Wherever a method is named below, the value is a machine-learned estimate of what it would give, not a calculation or measurement. Some random noise has been added.

The binding energy (neutral pair relative to its separate neutral parts, positive if bound) obtained with ML-estimated HSE06 for the B adatom taken up by the Se vacancy in monolayer WSe2 is 3.4 eV.
For rutile GeO2 containing the Cu interstitial and Si at a site normally held by Ge as nearest neighbours, the binding energy (drop in energy from two distant neutral defects to one neutral pair) at the ML-estimated HSE06 level of theory is about 0.22 eV.
We report the ML-estimated HSE06 pair dissociation energy (energy needed to split the neutral pair into isolated neutral defects) for an interstitial Ti atom with Te substituting for C as its nearest neighbour in 4H-SiC as -0.2 eV.
Evaluating the binding energy (separated minus paired, all defects neutral) for the nearest-neighbour configuration of Hf at a site normally held by Zr and Li at an interstitial site in zircon, ZrSiO4 with ML-estimated HSE06 gives 1.1 eV.
The table lists the ML-estimated HSE06 pair binding strength (energy by which the neutral pair lies below its separate neutral constituents) for a single W adatom with an added Zr atom on top of the layer as its nearest neighbour in monolayer MoTe2 as about 2.61 eV.
The ML-estimated HSE06 data give the binding energy (separated minus paired, all defects neutral) for substitutional Cd on the Si site as a nearest neighbour of a vacancy left by a missing C atom in 3C-SiC as about 4.4 eV.
If you need the binding energy (energy released when two neutral defects form a neutral pair) for a vacancy left by a missing N atom in the first coordination shell of Sb occupying one Al site in AlN, ML-estimated HSE06 gives 2.8 eV.
Estimated binding energy for a complex of one Mo atom in an interstitial position and substitutional Br on the S site at nearest-neighbour separation in bulk 2H-MoS2 (remark: all defects neutral) (ML-estimated HSE06): 0.1 eV.
Note that the ML-estimated HSE06 pairwise binding energy for a pair of adjacent defects in GeO2 (P42/mnm) comprising an interstitial Au atom and one S atom in place of a host O atom (remark: all defects neutral) is about 0.34 eV.
As for a complex of substitutional N on the O site and a single Fe interstitial at nearest-neighbour separation in monoclinic ZrO2 (remark: all defects neutral), the binding energy with ML-estimated HSE06 comes out at about 3.7 eV.
Evaluating the binding energy (separated minus paired, all defects neutral) for the first-neighbour pair formed by the Li-on-Cd substitution and Bi at a site normally held by Te in CdTe (F-43m) with ML-estimated HSE06 gives about 0.07 eV.
Modelling a defect pair in Si3N4 (P63/m) with O at an interstitial site next to Na at an interstitial site with ML-estimated HSE06, one finds that the neutral-pair binding energy is about 3.3 eV.
For reference, the ML-estimated HSE06 pairwise binding energy for the Fe_i defect with Te substituting for O as its nearest neighbour in β-Ga2O3 (remark: all defects neutral) is about -0.6 eV.
